Estimated by a model fitted to DFT

Q: What does ML-estimated r²SCAN+rVV10 give for MgCu2 (110) covered by LiPd (10-11)?
A: The ideal work of separation (W_sep) is 2.47 J m⁻².

Task: estimate the ML-estimated r²SCAN+rVV10 result for Cu(111) on InTaO4(−111) (wolframite structure) (remark: this method failed a lab check: a work of adhesion's change between two substrates).
Answer: separation work 1.11 J m⁻²